Properties predicted by machine learning for materials that may not exist (not first-principles results).

Crystal, Space group, Method, "Isotope-pure κph at room temperature, averaged over directions (BTE, r2SCAN) [W m⁻¹ K⁻¹]"
hexagonal NaPt₂Se₃ (sodium platinum selenide), "P6₃mc, no. 186", ML-r2SCAN+rVV10, 3.1